Surrogate-model predictions

surrogate r2SCAN+rVV10 predicts that I4/mcm Mo2B(101) on I4/mmm OsAl2(001) (remark: this method failed a lab check: work of separation) has an interfacial work of separation of 4 J/m².
surrogate r2SCAN+rVV10 predicts that La<sub>2</sub>BiO<sub>2</sub>(101) on InP(110) (remark: this method failed a lab check: work of separation) has an interfacial work of separation of 0.9 J/m².
surrogate r2SCAN+rVV10 predicts that a Ca(001)/HfO<sub>2</sub>(001) (baddeleyite structure) stack (remark: this method failed a lab check: a work of adhesion's change between two substrates) has an interfacial work of separation of 1.8 J/m².
surrogate r2SCAN+rVV10 predicts that Bi(01-12) on GaP(110) (remark: this method failed a lab check: work of separation) has an interfacial work of separation of 0.7 J/m².
surrogate r2SCAN+rVV10 gives SrGa<sub>4</sub>(103) on TaAs<sub>2</sub>(10-1) an interfacial work of separation of 1.3 J/m².
surrogate r2SCAN+rVV10 gives a Mg(0001)/Ga<sub>2</sub>O<sub>3</sub>(11−20) (corundum structure) stack (remark: this method failed a lab check: a work of adhesion's change between two substrates) an interfacial work of separation of 2.3 J/m².
surrogate r2SCAN+rVV10 predicts that ScRh<sub>3</sub>(100) on SrMoO<sub>4</sub>(001) (remark: this method failed a lab check: work of separation) has an interfacial work of separation of 1.5 J/m².
surrogate r2SCAN+rVV10 gives Pnnm CrB4(001) on Pnma Ca2Ge(001) (remark: this method failed a lab check: work of separation) an interfacial work of separation of 2 J/m².
surrogate r2SCAN+rVV10 predicts that MgGeN<sub>2</sub>(100) on Si(111) has an interfacial work of separation of 2.7 J/m².
surrogate r2SCAN+rVV10 predicts that Be(0001) on Bi<sub>2</sub>O<sub>2</sub>Te(103) (remark: this method failed a lab check: work of separation) has an interfacial work of separation of 1.6 J/m².
surrogate r2SCAN+rVV10 predicts that Ni<sub>3</sub>Sn<sub>4</sub>(100) on CuGaS<sub>2</sub>(101) (remark: this method failed a lab check: work of separation) has an interfacial work of separation of 1.5 J/m².
surrogate r2SCAN+rVV10 gives Fe(110) on BaGeO<sub>3</sub>(001) (remark: this method failed a lab check: work of separation) an interfacial work of separation of 0.7 J/m².
surrogate r2SCAN+rVV10 predicts that HfC(100) on SiC<sub>2</sub>N<sub>4</sub>(100) (remark: this method failed a lab check: work of separation) has an interfacial work of separation of 1.2 J/m².
surrogate r2SCAN+rVV10 predicts that CuPd(110) on Mo2N(101) (anti-anatase structure) (remark: this method has passed no lab check, and failed one on pairs that react) has an interfacial work of separation of 3.2 J/m².
surrogate r2SCAN+rVV10 predicts that NbIr(100) on Zn(0001) has an interfacial work of separation of 3.5 J/m².
surrogate r2SCAN+rVV10 predicts that a Sc(0001)/TiC(001) (rock salt type) stack (remark: this method has passed no lab check, and failed one on pairs that react) has an interfacial work of separation of 3.2 J/m².